Estimated by a model fitted to DFT

Compound & Space group & Case & Theory & Remark & Result \\
\hline
cubic BAs & F-43m, cubic & B–Li defect pair (B_i–Li_B) & ML-predicted HSE06 hybrid DFT & shallow levels aren't counted & (0/−) thermodynamic transition level above the valence band edge 0.56 eV \\
orthorhombic Si2N2O & Cmc21, orthorhombic & Zn–Hf defect pair (Zn_Si–Hf_Si) & ML-estimated HSE06 hybrid DFT & - & association energy for EF at the CBM (isolated defects minus complex) -1.15 eV \\
monoclinic HfO2 & - & Cu–Ta defect pair (Cu_i–Ta_Hf) & ML-predicted HSE06 hybrid DFT & shallow levels aren't counted & (+/0) thermodynamic transition level above the valence band edge 4.68 eV \\
2H-MoS2 & P63/mmc & O on S's site next to interstitial Cl & ML-estimated HSE06 hybrid DFT & - & association energy for (O_S-Cl_i)^{0} formed from O_S^{0} + Cl_i^{0} (isolated defects minus complex) 0.61 eV \\
cubic diamond (C) & - & Co–N defect pair (Co_i–N_C) & surrogate HSE06 hybrid DFT & shallow levels aren't counted & (+/0) thermodynamic transition level below the conduction band edge 3.02 eV \\
wurtzite BeO & P63mc, hexagonal & interstitial Au diffusion, singly negative & surrogate HSE06 hybrid DFT & - & migration barrier 0.91 eV \\
diamond cubic Si & Fd-3m & interstitial N next to interstitial Ni & ML-HSE06 hybrid DFT & - & association energy for (N_i-Ni_i)^{0} formed from N_i^{0} + Ni_i^{0} (isolated defects minus complex) 0.76 eV \\
4H-SiC & - & Pt–Cl defect pair (Pt_C–Cl_C) & estimated HSE06 hybrid DFT & shallow levels aren't counted & (2+/+) thermodynamic transition level above the valence band edge 1.66 eV \\
ZB GaAs & - & Mn–Be defect pair (Mn_i–Be_Ga) & estimated HSE06 hybrid DFT & - & association energy for (Be_Ga-Mn_i)^{-} formed from Be_Ga^{-} + Mn_i^{0} (isolated defects minus complex) 0.22 eV \\
cubic Sc2O3 & - & Y–Te defect pair (Y_Sc–Te_O) & ML-HSE06 hybrid DFT & shallow levels aren't counted & (0/2−) thermodynamic transition level above the valence band edge 5.36 eV \\
θ-Al2O3 & - & Zr–B defect pair (Zr_Al–B_Al) & ML-HSE06 hybrid DFT & - & association energy for (B_Al-Zr_Al)^{2+} formed from B_Al^{+} + Zr_Al^{+} (isolated defects minus complex) -0.18 eV \\
HfZrO4 & Pc & Be on Hf's site next to F on O's site, an ordered alloy & estimated HSE06 hybrid DFT & - & association energy for Fermi level at the host's own trapped hole's level (isolated defects minus complex) 0.15 eV \\
monoclinic ZrO2 & P21/c, monoclinic & W–In defect pair (W_Zr–In_Zr) & ML-predicted HSE06 hybrid DFT & shallow levels aren't counted & (−/2−) thermodynamic transition level above the valence band edge 5 eV \\
anatase TiO2 & I41/amd, tetragonal & interstitial Ta diffusion, net charge +5 & ML-estimated HSE06 hybrid DFT & - & migration barrier 2.44 eV \\
wurtzite AlN & P63mc, hexagonal & Zn–Zn defect pair (Zn_Al–Zn_Al) & ML-predicted HSE06 hybrid DFT & shallow levels aren't counted & (+/0) thermodynamic transition level above the valence band edge 0.15 eV \\
β-Ga2O3 & C2/m, monoclinic & Ga-vacancy-assisted migration of Ga-site Mn, singly positive & ML-predicted r2SCAN meta-GGA & - & migration barrier 2.69 eV \\